Estimated by a model fitted to DFT

{"compound": "Y3Al5O12", "space_group": "Ia-3d", "system": "+4 state of mobile interstitial Sn, garnet", "method": "ML-r2SCAN", "migration energy [eV]": 1.67}
{"compound": "wurtzite AlN", "space_group": "P63mc", "system": "single Ba atom replacing Al and Zr at a site normally held by Al on neighbouring sites", "method": "ML-predicted HSE06", "remark": "shallow levels aren't counted", "transition level below conduction band (0/-1) [eV]": 0.57}
{"compound": "4H-SiC", "system": "O interstitial with a single Na interstitial as its nearest neighbour", "method": "estimated HSE06", "binding energy for all-neutral constituents [eV]": 0.73}
{"compound": "SiGe, ordered as zinc blende (the real alloy is random)", "system": "Hf on Si's site next to a vacancy of Si", "method": "ML-estimated HSE06", "remark": "shallow levels aren't counted", "-1/-2 ionization level above the VBM [eV]": 0.76}